{"formula": "orthorhombic NaSCN (sodium thiocyanate)", "sg": "Pnma, orthorhombic", "xc": "ML-r²SCAN+rVV10", "remark": "without LO-TO splitting", "top zone-centre optical mode [cm⁻¹]": 2178}
{"formula": "orthorhombic K2CoCl4 (potassium tetrachlorocobaltate)", "sg": "Pnma, orthorhombic", "xc": "ML-r²SCAN+U+rVV10", "remark": "without LO-TO splitting", "top zone-centre optical mode [cm⁻¹]": 328}
{"formula": "orthorhombic InS3Sc", "sg": "Pnma, orthorhombic", "xc": "ML-r²SCAN+rVV10", "remark": "without LO-TO splitting", "top zone-centre optical mode [cm⁻¹]": 372}
{"formula": "triclinic BrF2SnTl", "sg": "P-1, triclinic", "xc": "ML-r²SCAN+rVV10", "remark": "without LO-TO splitting", "top zone-centre optical mode [cm⁻¹]": 382}
{"formula": "monoclinic AsInS", "sg": "P2_1/m, monoclinic", "xc": "ML-r²SCAN+rVV10", "remark": "without LO-TO splitting", "top zone-centre optical mode [cm⁻¹]": 289}
{"formula": "orthorhombic AsNa3P3SbSe3", "sg": "Pnma, orthorhombic", "xc": "ML-r²SCAN+rVV10", "remark": "without LO-TO splitting", "top zone-centre optical mode [cm⁻¹]": 440}
{"formula": "rhombohedral As2Ca2O8Sr", "sg": "R-3, rhombohedral", "xc": "ML-HSE06", "remark": "without LO-TO splitting", "top zone-centre optical mode [cm⁻¹]": 876}
{"formula": "Ba2Ce4TaTe3N5", "sg": "C2/c", "xc": "ML-r2SCAN", "remark": "without LO-TO splitting", "top zone-centre optical mode [cm⁻¹]": 780}
{"formula": "Rb2U3O8(TeO3)2", "sg": "P-1", "xc": "ML-r2SCAN", "remark": "without LO-TO splitting", "top zone-centre optical mode [cm⁻¹]": 878}
{"formula": "hexagonal Co6O11Sr", "sg": "P6_3/mmc, hexagonal", "xc": "ML-r²SCAN+U", "remark": "without LO-TO splitting", "top zone-centre optical mode [cm⁻¹]": 752}
{"formula": "UB6O12", "sg": "R-3", "xc": "ML-r2SCAN", "remark": "without LO-TO splitting", "top zone-centre optical mode [cm⁻¹]": 1583}
{"formula": "monoclinic BiNaSe2", "sg": "C2/c, monoclinic", "xc": "ML-r2SCAN", "remark": "without LO-TO splitting", "top zone-centre optical mode [cm⁻¹]": 167}
{"formula": "Zn2TeS", "sg": "Cm", "xc": "ML-HSEsol", "remark": "without LO-TO splitting", "top zone-centre optical mode [cm⁻¹]": 303}
{"formula": "rhombohedral Ba2CN4Sr2", "sg": "R-3, rhombohedral", "xc": "ML-r2SCAN", "remark": "without LO-TO splitting", "top zone-centre optical mode [cm⁻¹]": 2099}
{"formula": "monoclinic CrKO7V2", "sg": "P2/c, monoclinic", "xc": "ML-r²SCAN+U", "remark": "without LO-TO splitting", "top zone-centre optical mode [cm⁻¹]": 988}
{"formula": "Hg2O7Ta2 pyrochlore", "xc": "ML-r²SCANh", "remark": "without LO-TO splitting", "top zone-centre optical mode [cm⁻¹]": 908}